Properties predicted by machine learning for possibly hypothetical materials (not simulated directly):

We ran ML-r2SCAN on orthorhombic BaIn₂NbN₄ (space group Cmcm, No. 63) and found that its lightness in the CIE L*a*b* color space is 53.5.
When orthorhombic Hf₇Ag₅SbPd₂ (space group Pmmm, No. 47) is calculated with ML-r2SCAN, the lightness in the CIE L*a*b* color space is 76.8.
When hexagonal Ba₃Ca₂Bi₃ (space group P6₃/mcm, No. 193) is calculated with ML-r2SCAN, the lightness in the CIE L*a*b* color space is 70.2.
We ran ML-r2SCAN on orthorhombic Mg₁₄VSb (space group Amm2, No. 38) and found that its lightness in the CIE L*a*b* color space is 90.9.
We ran ML-r2SCAN on orthorhombic Ba₂SrAl₉In₆ (space group Amm2, No. 38) and found that its lightness in the CIE L*a*b* color space is 85.9.
When cubic Th₄VFeAs₇Ru₈ (space group F-43m, No. 216) is calculated with ML-r2SCAN, the lightness in the CIE L*a*b* color space is 75.9.
When Mn2MoNi (space group Ama2) is calculated with ML-r2SCAN, the lightness in the CIE L*a*b* color space is 81.8.
When monoclinic Mg₃Zn₇ (space group C2/m, No. 12) is calculated with ML-r2SCAN, the lightness in the CIE L*a*b* color space is 93.9.
We ran ML-r2SCAN on cubic Sr₃Ag₄Ga₄ (space group I-43m, No. 217) and found that its lightness in the CIE L*a*b* color space is 82.0.
We ran ML-r2SCAN on tetragonal YRu₂In₂ (space group P4/nmm, No. 129) and found that its lightness in the CIE L*a*b* color space is 80.5.
When hexagonal ScMgPd (space group P-62m, No. 189) is calculated with ML-r2SCAN, the lightness in the CIE L*a*b* color space is 82.1.
When Ni12ZnSi3 (space group P4/mmm) is calculated with ML-r2SCAN, the lightness in the CIE L*a*b* color space is 85.6.
We ran ML-r2SCAN on trigonal NaAl₁₃Ge₂ (space group P-3, No. 147) and found that its lightness in the CIE L*a*b* color space is 93.2.
When Zr3Ni3Zn2Ga (space group Amm2) is calculated with ML-r2SCAN, the lightness in the CIE L*a*b* color space is 81.1.
We ran ML-r2SCAN on TiNb2AlC2 (space group P63/mmc) and found that its lightness in the CIE L*a*b* color space is 75.9.
We ran ML-r2SCAN on hexagonal Mn₂AlSiGe₃W (space group P-6m2, No. 187) and found that its lightness in the CIE L*a*b* color space is 77.2.